Surrogate-model predictions

{"formula": "film of Ag(110) on SrNbO3(100)", "xc": "ML-estimated r2SCAN+rVV10", "work of separation [J m-2]": 1.57}
{"formula": "film of PbTi3O7(001) on PbSe(111)", "xc": "ML-estimated r2SCAN+rVV10", "work of separation [J m-2]": 0.48}
{"formula": "film of NdZn(111) on PrMg2(111)", "xc": "ML-estimated r2SCAN+rVV10", "work of separation [J m-2]": 2.1}
{"formula": "P63/mcm Hf5Ge3(10-10) on F-43m GaN(110)", "xc": "ML-estimated r2SCAN+rVV10", "remark": "this method failed a lab check: work of separation", "work of separation [J m-2]": 3.56}
{"formula": "Cu3Au(111) in contact with TiB(101) (FeB type)", "xc": "ML-estimated r2SCAN+rVV10", "remark": "this method has passed no lab check, and failed one on pairs that react", "work of separation [J m-2]": 3.01}
{"formula": "film of TaAs(001) on ScAl3C3(10-10)", "xc": "ML-estimated r2SCAN+rVV10", "remark": "this method failed a lab check: work of separation", "work of separation [J m-2]": 2.86}
{"formula": "film of Sm2O2S(0001) on Tm2O2S(0001)", "xc": "ML-estimated r2SCAN+rVV10", "work of separation [J m-2]": 2.32}
{"formula": "film of SrGa4(101) on ZnAl2Se4(100)", "xc": "ML-estimated r2SCAN+rVV10", "remark": "this method failed a lab check: work of separation", "work of separation [J m-2]": 0.68}
{"formula": "film of AlGa3N4(010) [wurtzite (11-20)] on PrN(100)", "xc": "ML-estimated r2SCAN+rVV10", "work of separation [J m-2]": 2.16}
{"formula": "film of TiS2(0001) on CaSb2O6(11-20)", "xc": "ML-estimated r2SCAN+rVV10", "work of separation [J m-2]": 0.29}
{"formula": "P21/c Pt5Se4(001) on Pnma Ca3AsN(100)", "xc": "ML-estimated r2SCAN+rVV10", "remark": "this method failed a lab check: work of separation", "work of separation [J m-2]": 1.53}
{"formula": "film of Ni(111) on Ag2BaS2(10-11)", "xc": "ML-estimated r2SCAN+rVV10", "remark": "this method failed a lab check: work of separation", "work of separation [J m-2]": 1.4}
{"formula": "film of WN(10-10) on TaN(10-11) [P-62m]", "xc": "ML-estimated r2SCAN+rVV10", "work of separation [J m-2]": 2.34}
{"formula": "film of Ca2PI(0001) on LiBr(110)", "xc": "ML-estimated r2SCAN+rVV10", "work of separation [J m-2]": 0.17}
{"formula": "film of body-centered cubic W(110) on HfRu(111)", "xc": "ML-estimated r2SCAN+rVV10", "work of separation [J m-2]": 4.95}
{"formula": "film of Ta2Si(112) on ZrS2(0001)", "xc": "ML-estimated r2SCAN+rVV10", "remark": "this method failed a lab check: work of separation", "work of separation [J m-2]": 1.89}